Estimates from a network trained on simulations for possibly hypothetical materials (not simulated directly).

Calculations on Li in the Ag matrix (T = 850 K) with ML-r2SCAN yield a grain boundary segregation free energy of -0.08 eV.

Calculations on H in Cu at 500 K with ML-r2SCAN yield a grain boundary segregation free energy of -0.22 eV.

With ML-r2SCAN, we obtain for Na in the Ag matrix (T = 600 K) a grain boundary segregation free energy of -0.25 eV.

Calculations on Bi in the Ag matrix (T = 600 K) with ML-r2SCAN yield a grain boundary segregation free energy of -0.33 eV.